formula; symmetry; functional; n at 589 nm
C5H5ClN4; Cmce; ML-r2SCAN+rVV10 shifted to the HSE06 gap; 1.9